Estimates, from a fitted model

For each compound: ML-estimated Young modulus [GPa]; ML-estimated highest zone-centre phonon frequency [cm⁻¹]; ML-estimated ΔH_f [eV/atom]; ML-estimated Debye temperature Θ_D [K]
RbMg0.41Ge0.59: 18.2 310 -0.26 154
Mn2TiB2: 386 740 -0.66 761
TaVCr2O8: 211 910 -2.6 531
Au5C: 70 420 0.42 145
LaNbBi2S7: 65 380 -1.0 239
Ag1.8Cu1.2PS4: 51 520 -0.33 241
Zn0.2Cr1.8O3: 240 690 -2.3 636
Ho7C2I12N: 33.5 530 -1.5 140